Output of a DFT surrogate for real and hypothetical materials (not simulated directly).

With ML-r2SCAN with HSE06 band edges, we obtain for a film of PdGa5 on 4H-SiC(000-1) (remark: this method failed a lab check) an n-type SBH of 2.5 eV.
Calculations on a film of FePt on ZnO(0001) with ML-r2SCAN with HSE06 band edges (remark: this method failed a lab check) yield an n-type SBH of 0.4 eV.
With ML-r2SCAN with HSE06 band edges, we obtain for a film of YRh on AlN(000-1) (remark: this method failed a lab check) an n-type SBH of 2.7 eV.
With ML-r2SCAN with HSE06 band edges, we obtain for a film of ZrGa2 on diamond(110) (remark: this method failed a lab check) an n-type SBH of 4.3 eV.
With ML-r2SCAN with HSE06 band edges, we obtain for a film of Hf2Ga3 on 4H-SiC(000-1) (remark: this method failed a lab check) an n-type SBH of 1.3 eV.
With ML-r2SCAN with HSE06 band edges, we obtain for HfRh on c-BN(110) (remark: this method failed a lab check) an n-type SBH of 3.0 eV.
With ML-r2SCAN with HSE06 band edges, we obtain for a film of Pt2Sn3 on GaP(110) (remark: this method failed a lab check) an n-type SBH of 1.4 eV.
Calculations on a film of Be on O-terminated diamond(111) with ML-r2SCAN with HSE06 band edges (remark: this method failed a lab check) yield an n-type SBH of 2.5 eV.
Calculations on a film of IrGe on O-terminated diamond(110) with ML-r2SCAN with HSE06 band edges (remark: this method failed a lab check) yield an n-type SBH of 3.8 eV.
Calculations on a film of NiGa on GaP(001) with ML-r2SCAN with HSE06 band edges (remark: this method failed a lab check) yield an n-type SBH of 1.3 eV.
Calculations on a film of HfN on InAlAs2(001) with ML-r2SCAN with HSE06 band edges (remark: this method failed a lab check) yield an n-type SBH of 0.6 eV.
Calculations on a film of TiB on Ge(110) with ML-r2SCAN with HSE06 band edges (remark: this method failed a lab check) yield an n-type SBH of 0.5 eV.